Within ML-r2SCAN+rVV10, Bi2Y4SbTe3 (Pm) is found to have a product of resistivity and electron mean free path along the most favourable axis of 30 ×10⁻¹⁶ Ω m².